# Values estimated by a neural network for known or invented materials

Formula, Space group, Functional, Remark, Glass limit of κ_lat [W/(m K)]
Sn3GaPd2, "Pcca, no. 54", ML-r2SCAN meta-GGA, "probably metallic, and in good metals electrons carry most of the heat", 0.58
V2InCo4Ge3Te8, R3m, ML-r²SCAN+rVV10, "probably metallic, and in good metals electrons carry most of the heat", 0.63
In2HfSc9, "P4/mmm, no. 123", ML-r2SCAN meta-GGA, "probably metallic, and in good metals electrons carry most of the heat", 0.72
GaCo2Ge3Pt8Au4, "R3m, no. 160", ML-r2SCAN meta-GGA, "probably metallic, and in good metals electrons carry most of the heat", 0.61
Pd2ZnCaF8, "Cmmm, no. 65", ML-r²SCAN+U, -, 0.9
NiSrSi6, "P4/mmm, no. 123", ML-r2SCAN meta-GGA, "probably metallic, and in good metals electrons carry most of the heat", 1.2
HfSSe, "P3m1, no. 156", ML-r²SCAN+rVV10, -, 0.48
Sn2CaSeS4, "P2/m, no. 10", ML-r²SCAN+rVV10, -, 0.64
TaNi2Cr, "P4/mmm, no. 123", ML-r2SCAN meta-GGA, "probably metallic, and in good metals electrons carry most of the heat", 1.1
Rh2ZrMg2, "Immm, no. 71", ML-r2SCAN meta-GGA, "probably metallic, and in good metals electrons carry most of the heat", 0.77
K2LiPb, F-43m, ML-r2SCAN meta-GGA, "probably metallic, and in good metals electrons carry most of the heat", 0.28
Ti3Tb2Si4B24N12, "Cm, no. 8", ML-r2SCAN meta-GGA, "probably metallic, and in good metals electrons carry most of the heat", 2.6
Cr5B2P, "I4/mcm, no. 140", ML-r2SCAN meta-GGA, "probably metallic, and in good metals electrons carry most of the heat", 2.2
Ni2Re3Ca2Sb11, "I-4m2, no. 119", ML-r2SCAN meta-GGA, "probably metallic, and in good metals electrons carry most of the heat", 0.58
C22H14BrN3, "Cc, no. 9", ML-r²SCAN+rVV10, -, 0.80
Pd6Rh5Ti, "Immm, no. 71", ML-r2SCAN meta-GGA, "probably metallic, and in good metals electrons carry most of the heat", 1.0